Output of a DFT surrogate for real and hypothetical materials.

Formula  Functional  Remark  Result
a-S41Se38Ge21  ML-hybrid DFT (HSE06)  a learned potential made the glass  estimated band gap (tail states excluded) 2.7 eV
a-Te65Se27As7Ge1  ML-hybrid DFT (HSE06)  a learned potential made the glass  estimated band gap (tail states excluded) 1.3 eV
amorphous Sb62Al21La17 oxide  ML-DFT (r2SCAN)  a learned potential made the glass  estimated E_gap (incl. tail states) 2.9 eV
a-MgO-SiO2-TiO2 (18 mol% SiO2 and 12 mol% TiO2, balance MgO)  ML-hybrid DFT (HSE06)  a learned potential made the glass  estimated E_gap (incl. tail states) 4.7 eV